The numbers that follow are not calculations or measurements: all are machine-learned estimates of what the specified method would give. Some random noise has been added.

Our ML-estimated r2SCAN estimate of the bulk-to-interface segregation energy for Zn at an interstitial site at the interface of SiGe(001) with an overlayer of ZrGe₂ (C49) (remark: an idealized interface) is -2.05 eV.
The entry for a vacancy decorated with one P and one S on adjacent substitutional sites in diamond cubic Si (Fd-3m) records the ML-estimated HSE06 total association energy (energy released when the vacancy and all dopants come together, all species neutral) as about 4.8 eV.
For the Mn interstitial trapped by a cluster of four Be substituted next to a vacancy in diamond-cubic Ge (Fd-3m, #227) (remark: all defects neutral), ML-estimated HSE06 gives the stepwise interstitial binding energy as 2.55 eV.
Turning to N-terminated Ti₃AlN(001) coated with Cr(110), with Cl at a coverage of 0.19 ML at the boundary (remark: not checked against measurements), the ML-estimated r2SCAN work of separation amounts to 1.9 J/m².
What does ML-estimated r2SCAN give for the interfacial segregation energy of one Ga atom in place of a host Ge atom at the interface of Gd₃Si₅ on Ge(110) (remark: an idealized interface)? about -0.5 eV.
The incremental interstitial binding energy obtained with ML-estimated HSE06 for a complex of one vacancy and one Mg on adjoining lattice sites in diamond cubic Si (Fd$\bar{3}$m) with a single Zr interstitial attached (remark: all defects neutral) is 2.8 eV.
